Machine-learning estimates, not calculations

Task: estimate the estimated r2SCAN+rVV10 result for Fm-3m Al(111) on Fm-3m KI(110) (remark: this method failed a lab check: work of separation).
Answer: work of separation 0.28 J/m²

Q: What does estimated r2SCAN+rVV10 give for a film of hexagonal Zr(0001) on orthorhombic ZnSb(001) (remark: this method failed a lab check: work of separation)?
A: The work of separation is 2.37 J/m².